Estimated by a model fitted to DFT

surrogate r2SCAN+rVV10 run on YbHg(111)/SrS(100) (remark: this method failed a lab check: work of separation) finished: work of separation W_sep = 0.83 J/m^2